formula  symmetry  case  theory  remark  result
BP(110)–ReB$_2$ interface  -  -  ML-r2SCAN with HSE06 band edges  this method failed a lab check  electron barrier 1.18 eV
CsTlSiS3  P-1  -  ML-HSE  -  predicted band gap 3.39 eV
Pm-3m ScAl3(111) on Pm-3m ZrRu(110)  -  -  ML-r2SCAN+rVV10  this method failed a lab check  work of separation 3.68 J/m²
cubic Zn  Fd$\bar{3}$m, No. 227  dilute limit of Al doping  ML-r²SCAN  -  heat of solution from its element 0.08 eV